# Surrogate-model predictions for materials that may not exist

amorphous As24Ge10S51Se15 by an ML model of a learned potential => volumetric mass density 3.05 g cm⁻³